Neural-network predictions for known or invented materials (not simulated directly).

We ran ML-r2SCAN+U on Cr2CuO6 [P-1, No. 2] and found that its E_form is -1.5 eV per atom.